Mg in Co at 750 K by ML-r2SCAN meta-GGA → free energy of segregation to grain boundaries -0.5 eV
Sb in the Ti matrix (T = 550 K) by ML-r2SCAN meta-GGA → free energy of segregation to grain boundaries -0.3 eV
B in the Ti matrix (T = 700 K) by ML-r2SCAN meta-GGA → free energy of segregation to grain boundaries -0.4 eV
N in Ru at 600 K by ML-r2SCAN meta-GGA → free energy of segregation to grain boundaries -1.1 eV
S in the Cu matrix (T = 400 K) by ML-r2SCAN meta-GGA → free energy of segregation to grain boundaries -1.0 eV
Tl in Al at 700 K by ML-r2SCAN meta-GGA → free energy of segregation to grain boundaries -0.7 eV
Si in Ni at 550 K by ML-r2SCAN meta-GGA → free energy of segregation to grain boundaries -0.4 eV
Mo in the Ru matrix (T = 400 K) by ML-r2SCAN meta-GGA → free energy of segregation to grain boundaries -0.2 eV
Tc in Pt at 750 K by ML-r2SCAN meta-GGA → free energy of segregation to grain boundaries 0.0 eV
Te in the Cu matrix (T = 750 K) by ML-r2SCAN meta-GGA → free energy of segregation to grain boundaries -0.9 eV
Ta in the Ni matrix (T = 400 K) by ML-r2SCAN meta-GGA → free energy of segregation to grain boundaries -0.5 eV
C solute in hcp Co at 450 K by ML-r2SCAN meta-GGA → free energy of segregation to grain boundaries -0.6 eV
Pd in Ir at 650 K by ML-r2SCAN meta-GGA → free energy of segregation to grain boundaries -0.3 eV
Sr in the Cu matrix (T = 750 K) by ML-r2SCAN meta-GGA → free energy of segregation to grain boundaries -1.9 eV
O in the Ta matrix (T = 850 K) by ML-r2SCAN meta-GGA → free energy of segregation to grain boundaries -1.3 eV
Co in the Mo matrix (T = 500 K) by ML-r2SCAN meta-GGA → free energy of segregation to grain boundaries -1.1 eV